Surrogate-model predictions for real and hypothetical materials:

## glassy (ZnO)0.773(Al2O3)0.227
ML-r²SCAN+rVV10 results
remark: a learned potential made the glass
Young's modulus: 102 GPa